- GaInMgS2Se2 in Imma, No. 74: ML-r²SCAN conduction-band effective mass 0.16 m_0
- cubic C(100) with a β-Co(100) overlayer: ML-r2SCAN+rVV10 (remark: this method failed a lab check) separation work 4.6 J m⁻²
- Bi2O6Se in P21/c, No. 14: ML-r²SCAN bulk modulus B0 35 GPa
- Ca3Cu6Zn2 in Im-3m, No. 229: ML-r²SCAN free-carrier plasma frequency 4.3 eV
- Ru(0001) coating on LaAlO3(10−10): ML-r2SCAN+rVV10 with HSE06 band edges n-type SBH 2.1 eV
- amorphous Ge–Se–S (23 at.% Ge, 7 at.% Se and 70 at.% S): ML-r²SCAN (remark: a learned potential made the glass) static dielectric constant 5.5
- amorphous Fe–Ta–B (47 at.% Fe, 21 at.% Ta and 32 at.% B): ML-r²SCAN (remark: a learned potential made the glass) mass density 10.3 g/cc
- TeO2 in P212121, interstitial Zn: an ML model of the study of a defect (r2SCAN, against HSE06's band edges) (remark: further charges may be stable) defect formation energy at mid-gap under the most favorable growth conditions 2.0 eV
- Ir3P in C2/m, No. 12, Ir–P exchange defect, charge: 0: ML-r²SCAN ΔE for site exchange of a nearby atom pair 2.5 eV
- BNZr2 in P4/mmm, No. 123, (312)-oriented surface: ML-r²SCAN WF 3.3 eV
- Pd, P in dilute solid solution: ML-r²SCAN E_sol relative to the pure solute element -0.9 eV
- amorphous Fe–H (71 at.% Fe and 29 at.% H, density 1.435 g/cm³): ML-r2SCAN+rVV10 (remark: a learned potential made the glass) Young's modulus 104 GPa
- Cl4I2K2Ti in I4/mmm, No. 139: ML-HSE estimated band gap Eg 2.2 eV
- P63/mmc Zr2InN(0001) on P42/mnm FeF2(110): ML-r2SCAN+rVV10 with HSE06 band edges (remark: this method failed a lab check) n-type SBH 2.0 eV
- Tb5Th2Yb5 in I4132, No. 214: ML-r²SCAN bulk modulus B0 34 GPa
- YFeGe2 in I41md, (103) surface: ML-r²SCAN WF 4.1 eV
- Y3Ag in P4/mmm: ML-r²SCAN shear modulus G 27 GPa
- SmPO4 deposited on GaN: ML-r2SCAN with hybrid band edges (remark: a learned potential made the glass; this method failed a lab check; 4f levels left out) conduction band offset (barrier for electrons) 3.4 eV
- CoBeB in Cc, (310) surface: ML-r²SCAN specific surface energy 2.3 J m⁻²
- KLa2AgSe2S2 in Cmcm, at 300 K: ML-r2SCAN+rVV10 lattice thermal conductivity κ_pure of isotopically pure material 1.7 W/(m·K)
- Ac2BiS6Tl3 in C2/m, No. 12, (20-1)-oriented surface: ML-r2SCAN+D4 valence band maximum below the vacuum level 4.8 eV
- KO2Sc in R3m, No. 160: ML-r2SCAN+U+rVV10 and HSE06 low-frequency dielectric constant 14
- Cu2FeGa3O8 in C2/m, No. 12, (100)-oriented surface: ML-r2SCAN+U specific surface energy 1.0 J m⁻²
- GdSe3Si in R-3, No. 148, neutral missing selenium atom (v_Se), Se-rich: ML-HSE06+D3 E_form 3.2 eV